README: all listed values are machine-learned estimates of what the stated method would give and should not be cited as calculations or measurements. Some random noise has been added.

For a pair made of a Cd-for-Si substitution and a vanadium-for-Si substitution in β-silicon nitride (P6_3/m), we find the surrogate HSE E_b (neutral pair from neutral constituents, positive means attraction) to be about 4.8 eV.
Surrogate HSE | an Au–Sb defect pair (Au(In)–Sb(As)) in CuAu-I ordered In₀.₅Ga₀.₅As (P4̄m2, No. 115, long-range-ordered alloy) | Eb for neutral defects (> 0 is attractive) | about 0.3 eV
The surrogate HSE value of the binding energy (positive if they attract) (between neutral defects) for interstitial Cr next to interstitial Fe in wurtzite GaN (P63mc) is 1.6 eV.
For As on La's site next to Si on O's site in rhombohedral LaAlO3 (R-3c), we find the surrogate HSE pairing energy (positive = bound) for neutral defects to be 6.05 eV.
We report the surrogate HSE pairing energy (positive if bound) for neutral defects for a Na interstitial neighboring a Pd interstitial in c-BN as 3.82 eV.
In the surrogate HSE description of an Au–Zr defect pair (Auᵢ–Zrᵢ) in monoclinic hafnium dioxide, the E_bind (positive if bound) for neutral defects is about 2.72 eV.
